compound; theory; remark; result
Na0.5Ag0.5NbO3/CaZrO3 heterojunction, strained to Ca0.5Pb0.5HfO3 (001); an ML model of a dielectric-dependent hybrid + spin-orbit coupling; this method failed a lab check; conduction band lineup (CaZrO3 measured from Na0.5Ag0.5NbO3) 2.51 eV
Y0.5Bi0.5InO3/YSc0.5In0.5O3 heterojunction, strained to SrZr0.75Ti0.25O3 (001); an ML model of a dielectric-dependent hybrid + spin-orbit coupling; this method failed a lab check; conduction band lineup (YSc0.5In0.5O3 measured from Y0.5Bi0.5InO3) 1.36 eV
K0.5Na0.5TaO3/CaHf0.75Ti0.25O3 on K0.5Ag0.5Ta0.25Nb0.75O3(001); an ML model of a dielectric-dependent hybrid + spin-orbit coupling; this method failed a lab check; conduction band lineup (CaHf0.75Ti0.25O3 measured from K0.5Na0.5TaO3) 1.05 eV
LaScO3/Ba0.5Ca0.5HfO3 heterojunction, strained to Ba0.5Pb0.5TiO3 (001); an ML model of a dielectric-dependent hybrid + spin-orbit coupling; this method failed a lab check; conduction band lineup (Ba0.5Ca0.5HfO3 measured from LaScO3) -0.79 eV
β-Al1.5In0.25Ga0.25O3/β-(Al0.375Ga0.625)2O3 heterojunction, strained to β-Al1.5Ga0.5O3 (001); an ML model of a dielectric-dependent hybrid + spin-orbit coupling; this method failed a lab check; conduction band lineup (β-Al0.75Ga1.25O3 measured from β-Al1.5In0.25Ga0.25O3) -0.16 eV
BiScO3/SrZr0.75Ti0.25O3 heterojunction, strained to Ba0.5Pb0.5Zr0.5Sn0.5O3 (001); an ML model of a dielectric-dependent hybrid + spin-orbit coupling; this method failed a lab check; conduction band lineup (SrZr0.75Ti0.25O3 measured from BiScO3) 0.37 eV
SrSnO3/NaTa0.5Sb0.5O3 heterojunction, strained to NdGaO3 (001); an ML model of a dielectric-dependent hybrid + spin-orbit coupling; this method failed a lab check; conduction band lineup (NaTa0.5Sb0.5O3 measured from SrSnO3) 0.61 eV
β-Al0.75In0.5Ga0.75O3/β-(In0.125Ga0.875)2O3 heterojunction, strained to β-Ga2O3 (010); an ML model of a dielectric-dependent hybrid + spin-orbit coupling; this method failed a lab check; conduction band lineup (β-In0.25Ga1.75O3 measured from β-Al0.75In0.5Ga0.75O3) -0.19 eV
β-(Al0.75In0.25)2O3/β-Al1.25In0.25Ga0.5O3 heterojunction, strained to β-Ga2O3 (−201); an ML model of a dielectric-dependent hybrid + spin-orbit coupling; this method failed a lab check; conduction band lineup (β-Al1.25In0.25Ga0.5O3 measured from β-Al1.5In0.5O3) -0.24 eV
BaTiO3/Ba0.5Pb0.5TiO3 heterojunction, strained to Ba0.5Sr0.5TiO3 (001); an ML model of a dielectric-dependent hybrid + spin-orbit coupling; this method failed a lab check; conduction band lineup (Ba0.5Pb0.5TiO3 measured from BaTiO3) 0.00 eV
YGa0.75Sc0.25O3/LaAl0.75Ga0.25O3 heterojunction, strained to YGa0.75Sc0.25O3 (001); an ML model of a dielectric-dependent hybrid + spin-orbit coupling; this method failed a lab check; conduction band lineup (LaAl0.75Ga0.25O3 measured from YGa0.75Sc0.25O3) -0.69 eV
β-Al0.5In0.5GaO3/β-(Al0.125Ga0.875)2O3 heterojunction, strained to β-Al0.25Ga1.75O3 (−201); an ML model of a dielectric-dependent hybrid + spin-orbit coupling; this method failed a lab check; conduction band lineup (β-Al0.25Ga1.75O3 measured from β-Al0.5In0.5GaO3) 0.12 eV